Compound; Functional; Remark; n-type Schottky barrier height [eV]
ML MoSSe (S side down)/Pb(111) interface; ML-r²SCAN+rVV10 with HSE06 band edges; this method failed a lab check; 0.24
ML WSSe (Se side down)/Rh(111) interface; ML-r²SCAN+rVV10 with HSE06 band edges; this method failed a lab check; 1.14
monolayer GaS on ZrSiSe; ML-r²SCAN+rVV10 with HSE06 band edges; this method failed a lab check; 1.35
monolayer BiOI on Cd(10-10); ML-r²SCAN+rVV10 with HSE06 band edges; this method failed a lab check; -0.42
ML SnO/graphite interface; ML-r²SCAN+rVV10 with HSE06 band edges; this method failed a lab check; 2.38
ML HfSe2/Mo(110) interface; ML-r²SCAN+rVV10 with HSE06 band edges; this method failed a lab check; 0.22
ML antimonene/Zn(10-10) interface; ML-r²SCAN+rVV10 with HSE06 band edges; this method failed a lab check; 0.79
ML GeSe/TiTe2 interface; ML-r²SCAN+rVV10 with HSE06 band edges; this method failed a lab check; 1.62
ML ZrNCl/Ti3C2Cl2 interface; ML-r²SCAN+rVV10 with HSE06 band edges; this method failed a lab check; 0.25
ML MoSi2N4/Pt3Sn(111) interface; ML-r²SCAN+rVV10 with HSE06 band edges; this method failed a lab check; 0.95
monolayer PtTe2 on PdBi2; ML-r²SCAN+rVV10 with HSE06 band edges; this method failed a lab check; 0.54
ML SnS2/In(001) interface; ML-r²SCAN+rVV10 with HSE06 band edges; this method failed a lab check; 0.20
ML arsenene/Mo(110) interface; ML-r²SCAN+rVV10 with HSE06 band edges; this method failed a lab check; 0.83
ML HfSe2/Al(110) interface; ML-r²SCAN+rVV10 with HSE06 band edges; this method failed a lab check; 0.20
ML phosphorene/Ti(10-11) interface; ML-r²SCAN+rVV10 with HSE06 band edges; this method failed a lab check; 0.94
ML ZrSe2/1T-TaSe2 interface; ML-r²SCAN+rVV10 with HSE06 band edges; this method failed a lab check; 0.26